Predictions of a model fitted to DFT (not first-principles results):

amorphous germanium-tellurium-selenium (44 at.% Ge, 8 at.% Te and 48 at.% Se) by ML-r2SCAN+rVV10 (remark: a learned potential made the glass) → formation energy per atom (E_form) -0.1 eV/atom
amorphous La93Al7 oxide by ML-r2SCAN+rVV10 (remark: a learned potential made the glass) → formation energy per atom (E_form) -3.6 eV/atom
amorphous Ba-doped Al2O3 (14 cation % Ba) by ML-r2SCAN+rVV10 (remark: a learned potential made the glass) → formation energy per atom (E_form) -3.3 eV/atom
a-Ta-Zr-Si-Al-O (cation ratio Ta:Zr:Si:Al = 70:20:7:3) by ML-r2SCAN+rVV10 (remark: a learned potential made the glass) → formation energy per atom (E_form) -3.1 eV/atom
amorphous cobalt-iron-niobium-chromium alloy (40 at.% Co, 38 at.% Fe, 13 at.% Nb and 9 at.% Cr) by ML-r²SCAN (remark: a learned potential made the glass) → formation energy per atom (E_form) 0.1 eV/atom
a-Al-Hf-Ti-O (cation ratio Al:Hf:Ti = 35:35:30) by ML-r2SCAN+rVV10 (remark: a learned potential made the glass) → formation energy per atom (E_form) -3.4 eV/atom
amorphous germanium-antimony-tellurium (16 at.% Ge, 42 at.% Sb and 42 at.% Te) by ML-r2SCAN+rVV10 (remark: a learned potential made the glass) → formation energy per atom (E_form) 0.1 eV/atom
a-P-Si-La-Ca-O (cation ratio P:Si:La:Ca = 43:39:9:9) by ML-r2SCAN+rVV10 (remark: a learned potential made the glass) → formation energy per atom (E_form) -2.8 eV/atom
amorphous B66Si24C6N4 at 2.247 g/cm³ by ML-r2SCAN+rVV10 (remark: a learned potential made the glass) → formation energy per atom (E_form) 0.3 eV/atom
amorphous cobalt-barium-magnesium-tellurium (68 at.% Co, 8 at.% Ba, 4 at.% Mg and 20 at.% Te) by ML-r²SCAN (remark: a learned potential made the glass) → formation energy per atom (E_form) 0.0 eV/atom
amorphous germanium-tellurium-selenium (57 at.% Ge, 32 at.% Te and 11 at.% Se) by ML-r2SCAN+rVV10 (remark: a learned potential made the glass) → formation energy per atom (E_form) 0.1 eV/atom
amorphous barium-germanium-antimony-tellurium (50 at.% Ba, 7 at.% Ge, 9 at.% Sb and 34 at.% Te) by ML-r2SCAN+rVV10 (remark: a learned potential made the glass) → formation energy per atom (E_form) -1.3 eV/atom